Output of a DFT surrogate (not first-principles results):

At the ML-r2SCAN+rVV10 with HSE06 band edges level, the AgMg(110)/lithium aluminate (100) interface shows a φ<sub>Bn</sub> of 1.75 eV. At the ML-r2SCAN+rVV10 with HSE06 band edges level, the iridium(111)/SrO-ended strontium titanate (001) interface shows a φ<sub>Bn</sub> of 1.84 eV. According to ML-r2SCAN+rVV10 with HSE06 band edges, Pb(111) on LaScO3(001) (orthorhombic perovskite structure) has a φ<sub>Bn</sub> of 2.47 eV. At the ML-r2SCAN+rVV10 with HSE06 band edges level, the copper(111)/bismuth oxychloride (001) interface shows a φ<sub>Bn</sub> of -0.03 eV. According to ML-r2SCAN+rVV10 with HSE06 band edges, the iron(110)/SnO2-ended barium stannate (001) interface has a φ<sub>Bn</sub> of -0.39 eV. According to ML-r2SCAN+rVV10 with HSE06 band edges, the cadmium(0001)/sodium fluoride (110) interface has a φ<sub>Bn</sub> of 3.22 eV. At the ML-r2SCAN+rVV10 with HSE06 band edges level, the ruthenium aluminide (110)/magnesium fluoride (110) interface shows a φ<sub>Bn</sub> of 2.86 eV. According to ML-r2SCAN+rVV10 with HSE06 band edges, Au(111) on Mg2SiO4(100) (olivine structure) has a φ<sub>Bn</sub> of 4.39 eV. According to ML-r2SCAN+rVV10 with HSE06 band edges, the vanadium(110)/zirconium silicate (100) interface has a φ<sub>Bn</sub> of 1.76 eV. At the ML-r2SCAN+rVV10 with HSE06 band edges level, Fe(110) on Ta2O5(111) (B-type pentoxide structure) shows a φ<sub>Bn</sub> of 0.91 eV. According to ML-r2SCAN+rVV10 with HSE06 band edges, the copper(111)/sodium fluoride (001) interface has a φ<sub>Bn</sub> of 4.31 eV. At the ML-r2SCAN+rVV10 with HSE06 band edges level, TiAl(101) on HfO2(−111) (baddeleyite structure) shows a φ<sub>Bn</sub> of 1.56 eV. At the ML-r2SCAN+rVV10 with HSE06 band edges level, Sb(0001) on ZrSiO4(100) (zircon structure) shows a φ<sub>Bn</sub> of 2.04 eV. According to ML-r2SCAN+rVV10 with HSE06 band edges, Ta(110) on PbWO4(101) (scheelite structure) has a φ<sub>Bn</sub> of 1.28 eV. At the ML-r2SCAN+rVV10 with HSE06 band edges level, the palladium(001)/hafnium silicate (101) interface shows a φ<sub>Bn</sub> of 4.31 eV. At the ML-r2SCAN+rVV10 with HSE06 band edges level, the nickel(001)/aluminum fluoride (01−12) interface shows a φ<sub>Bn</sub> of 2.29 eV. At the ML-r2SCAN+rVV10 with HSE06 band edges level, the zinc(0001)/potassium bromide (110) interface shows a φ<sub>Bn</sub> of 2.50 eV. According to ML-r2SCAN+rVV10 with HSE06 band edges, the ruthenium(0001)/β-gallia-type gallium oxide (010) interface has a φ<sub>Bn</sub> of 1.14 eV. According to ML-r2SCAN+rVV10 with HSE06 band edges, Tl(0001) on NaTaO3(001) (orthorhombic perovskite structure) has a φ<sub>Bn</sub> of 0.10 eV. According to ML-r2SCAN+rVV10 with HSE06 band edges, the osmium(0001)/strontium molybdate (112) interface has a φ<sub>Bn</sub> of 1.23 eV. According to ML-r2SCAN+rVV10 with HSE06 band edges, the ruthenium aluminide (110)/lanthanum scandate (001) interface has a φ<sub>Bn</sub> of 2.36 eV. At the ML-r2SCAN+rVV10 with HSE06 band edges level, the ruthenium aluminide (110)/SnO2-ended barium stannate (001) interface shows a φ<sub>Bn</sub> of -0.26 eV. According to ML-r2SCAN+rVV10 with HSE06 band edges, the cobalt aluminide (110)/magnesium oxide (110) interface has a φ<sub>Bn</sub> of 2.89 eV. At the ML-r2SCAN+rVV10 with HSE06 band edges level, the indium(101)/yttrium disilicate (111) interface shows a φ<sub>Bn</sub> of 2.27 eV.